Rough figures, taken from calculations and perturbed at random

sapphire (Al2O3), vacant Al site by approximate HSE06 (remark: v_Al(+3) can rearrange into a lower defect; the host may rearrange around v_Al(+3); v_Al(+2) can rearrange into a lower defect; the host may rearrange around v_Al(+2); v_Al can rearrange into a lower defect) => energy of the +3/+2 transition above the valence band top -0.18 eV
monoclinic HfO2, C occupying one O site and Si occupying one Hf site side by side by approximate HSE06 => ε(+2/-2) − E_V 3.36 eV